Within ML-r²SCAN, amorphous SiO2/HfO2 with an oxide layer of 75% La and 25% Mo (remark: a learned potential made the glass; this method failed a lab check; the HfO2 is largely crystalline) is found to have a change in threshold voltage of -0.517 V.

an amorphous SiO$_2$–HfO$_2$ dielectric stack incorporating a layer of Sc–Rb–O with cation fractions of 50% Sc and 50% Rb was studied in ML-r²SCAN (remark: a learned potential made the glass; this method failed a lab check; the HfO2 is largely crystalline), where its change in threshold voltage equals -1.118 V.

Within ML-r²SCAN, an amorphous SiO$_2$–HfO$_2$ dielectric stack incorporating a layer of Bi–Ta–O with cation fractions of 75% Bi and 25% Ta (remark: a learned potential made the glass; this method failed a lab check; the HfO2 is largely crystalline) is found to have a change in threshold voltage of -0.592 V.

Within ML-r²SCAN, an amorphous SiO$_2$–HfO$_2$ dielectric stack incorporating a layer of Y–Zr–O with cation fractions of 50% Y and 50% Zr (remark: a learned potential made the glass; this method failed a lab check; the HfO2 is largely crystalline) is found to have a change in threshold voltage of -0.230 V.

Within ML-r²SCAN, an amorphous SiO$_2$–HfO$_2$ dielectric stack incorporating a layer of Sm–V–O with cation fractions of 50% Sm and 50% V (remark: a learned potential made the glass; this method failed a lab check; the HfO2 is largely crystalline) is found to have a change in threshold voltage of -0.288 V.

an amorphous SiO$_2$–HfO$_2$ dielectric stack incorporating a layer of Cs–Sr–O with cation fractions of 75% Cs and 25% Sr was studied in ML-r²SCAN (remark: a learned potential made the glass; this method failed a lab check; the HfO2 is largely crystalline), where its change in threshold voltage equals -2.056 V.

amorphous SiO2/HfO2 with an oxide layer of 75% Ca and 25% Lu was studied in ML-r²SCAN (remark: a learned potential made the glass; this method failed a lab check; the HfO2 is largely crystalline), where its change in threshold voltage equals -0.737 V.

Within ML-r²SCAN, an amorphous SiO$_2$–HfO$_2$ dielectric stack incorporating a layer of Nd–Te–O with cation fractions of 50% Nd and 50% Te (remark: a learned potential made the glass; this method failed a lab check; the HfO2 is largely crystalline) is found to have a change in threshold voltage of -0.574 V.

Within ML-r²SCAN, the amorphous SiO$_2$/HfO$_2$ interface modified by a layer of tantalum oxide (remark: a learned potential made the glass; this method failed a lab check; the HfO2 is largely crystalline) is found to have a change in threshold voltage of -0.220 V.

an amorphous SiO$_2$–HfO$_2$ dielectric stack incorporating a layer of Ra–Sr–O with cation fractions of 75% Ra and 25% Sr was studied in ML-r²SCAN (remark: a learned potential made the glass; this method failed a lab check; the HfO2 is largely crystalline), where its change in threshold voltage equals -1.187 V.

an amorphous SiO$_2$–HfO$_2$ dielectric stack incorporating a layer of Al–Sr–O with cation fractions of 75% Al and 25% Sr was studied in ML-r²SCAN (remark: a learned potential made the glass; this method failed a lab check; the HfO2 is largely crystalline), where its change in threshold voltage equals -0.286 V.

Within ML-r²SCAN, an amorphous SiO$_2$–HfO$_2$ dielectric stack incorporating a layer of Ga–Yb–O with cation fractions of 50% Ga and 50% Yb (remark: a learned potential made the glass; this method failed a lab check; the HfO2 is largely crystalline) is found to have a change in threshold voltage of -0.069 V.

an amorphous SiO$_2$–HfO$_2$ dielectric stack incorporating a layer of P–Ac–O with cation fractions of 75% P and 25% Ac was studied in ML-r²SCAN (remark: a learned potential made the glass; this method failed a lab check; the HfO2 is largely crystalline), where its change in threshold voltage equals -0.536 V.

Within ML-r²SCAN, amorphous SiO2/HfO2 with an oxide layer of 75% C and 25% Al (remark: a learned potential made the glass; this method failed a lab check; the HfO2 is largely crystalline) is found to have a change in threshold voltage of -0.359 V.

Within ML-r²SCAN, a-SiO$_2$/RbO_x/a-HfO$_2$ (10.9×10¹⁴ Rb atoms/cm² in the interlayer) (remark: a learned potential made the glass; this method failed a lab check; the HfO2 is largely crystalline) is found to have a change in threshold voltage of -2.192 V.

Within ML-r²SCAN, amorphous SiO2/HfO2 with an oxide layer of Tm, at 10.9×10¹⁴ cations/cm² (remark: a learned potential made the glass; this method failed a lab check; the HfO2 is largely crystalline) is found to have a change in threshold voltage of -0.244 V.

Within ML-r²SCAN, amorphous SiO2/HfO2 with an oxide layer of 50% Be and 50% In (remark: a learned potential made the glass; this method failed a lab check; the HfO2 is largely crystalline) is found to have a change in threshold voltage of -0.038 V.

the amorphous SiO$_2$/HfO$_2$ interface modified by a layer of actinium oxide was studied in ML-r²SCAN (remark: a learned potential made the glass; this method failed a lab check; the HfO2 is largely crystalline), where its change in threshold voltage equals -0.599 V.

Within ML-r²SCAN, an amorphous SiO$_2$–HfO$_2$ dielectric stack incorporating a layer of Hf–Th–O with cation fractions of 50% Hf and 50% Th (remark: a learned potential made the glass; this method failed a lab check; the HfO2 is largely crystalline) is found to have a change in threshold voltage of -0.303 V.

an amorphous SiO$_2$–HfO$_2$ dielectric stack incorporating a layer of Mo–Ta–O with cation fractions of 50% Mo and 50% Ta was studied in ML-r²SCAN (remark: a learned potential made the glass; this method failed a lab check; the HfO2 is largely crystalline), where its change in threshold voltage equals -0.286 V.

Within ML-r²SCAN, an amorphous SiO$_2$–HfO$_2$ dielectric stack incorporating a layer of Ca–Ba–O with cation fractions of 75% Ca and 25% Ba (remark: a learned potential made the glass; this method failed a lab check; the HfO2 is largely crystalline) is found to have a change in threshold voltage of -1.045 V.

an amorphous SiO$_2$–HfO$_2$ dielectric stack incorporating a layer of U–Ti–O with cation fractions of 75% U and 25% Ti was studied in ML-r²SCAN (remark: a learned potential made the glass; this method failed a lab check; the HfO2 is largely crystalline), where its change in threshold voltage equals -0.231 V.

amorphous SiO2/HfO2 with an oxide layer of 75% Gd and 25% Ho was studied in ML-r²SCAN (remark: a learned potential made the glass; this method failed a lab check; the HfO2 is largely crystalline), where its change in threshold voltage equals -0.419 V.